Neither calculated nor measured, every value below is a machine-learned model's estimate of what the named method would find. Some random noise has been added.

System: a complex of one vacancy and two B and one Se on adjoining lattice sites in silicon; functional: estimated HSE06; cluster binding energy (isolated neutral vacancy and dopants minus the neutral cluster): 3.5 eV.
The estimated HSE06 functional places the pairwise binding energy for a complex of S on the Si sublattice and a single Ag atom replacing Si at nearest-neighbour separation in SiGe, ordered as zinc blende (the real alloy is random) (remark: all defects neutral) at about 0.8 eV.
The pair binding energy (neutral charge states, negative if unbound) obtained with estimated HSE06 for Na occupying one Si site as a nearest neighbour of Sr on the Si sublattice in SiGe, ordered as zinc blende (the real alloy is random) is 1.85 eV.
What does estimated HSE06 give for the binding energy (drop in energy from two distant neutral defects to one neutral pair) of Ge (Fd-3m) containing substitutional H and the Mo_i defect as nearest neighbours? 2.42 eV.
Going by estimated HSE06, the defect-defect binding energy for the first-neighbour pair formed by the Al interstitial and Ta on the Ge sublattice in SiGe (F-43m) (remark: all defects neutral) should be 1.67 eV.
In the case of a defect pair in SiGe, ordered as zinc blende (the real alloy is random) with an interstitial Pd atom next to interstitial Cr, the pair binding energy (energy of the isolated neutral defects minus that of the neutral pair) from estimated HSE06 is 1.04 eV.
Estimated HSE06 | the first-neighbour pair formed by one Ru atom in place of a host Si atom and an interstitial Pt atom in SiGe (F-43m) (remark: all defects neutral) | pairwise binding energy | about 1.2 eV
When La on the Ge sublattice immediately neighbouring the Re_Ge substitutional defect in Ge (remark: all defects neutral) is treated with estimated HSE06, the pair binding energy is 1.54 eV.
In the estimated HSE06 description of a single H interstitial and Mn at an interstitial site side by side in Ge, the pair binding energy (neutral charge states, negative if unbound) is 1.69 eV.
According to estimated HSE06, the trap binding energy (last interstitial only, all species neutral, positive if trapped) for germanium containing the Pd interstitial attached to the Sn3V cluster equals 2.39 eV.
The incremental interstitial binding energy obtained with estimated HSE06 for the defect in germanium made by adding a single Ag interstitial to a complex of one vacancy and four Be on adjoining lattice sites (remark: all defects neutral) is 3.03 eV.
Using estimated HSE06, we find that the incremental interstitial binding energy for a single Mg4V defect in germanium with an extra Ru atom between lattice sites attached (remark: all defects neutral) is about 2.6 eV.
Density functional theory with estimated HSE06 puts the neutral binding energy (referenced to the two isolated neutral defects, positive if pairing is favoured) for an extra Sc atom between lattice sites paired with one S atom in place of a host Si atom at nearest-neighbour distance in SiGe (F-43m) at 1.8 eV.
For a substitutional Bi atom adjacent to W at a site normally held by Ge in germanium, estimated HSE06 gives the association energy (energy released on pairing, with all species neutral) as 0.8 eV.
As for the Au interstitial held at the dopant-decorated vacancy Sb2V in silicon, the neutral-interstitial binding energy with estimated HSE06 comes out at 4.2 eV.
Estimated HSE06 complex binding energy (sum of the two neutral formation energies minus that of the neutral pair) for Si with one Ru atom in place of a host Si atom sitting right next to the Sc interstitial: about 2.1 eV.
If estimated HSE06 is used for a single O interstitial in the first coordination shell of an interstitial N atom in Si (Fd-3m) (remark: all defects neutral), the resulting defect-defect binding energy is 1.2 eV.
